Estimates from a network trained on simulations for real and hypothetical materials (not simulated directly):

Within ML-r²SCAN+rVV10, PbNb6Ca4O20(100) surface [I23] is found to have an ionization energy of 6.54 eV.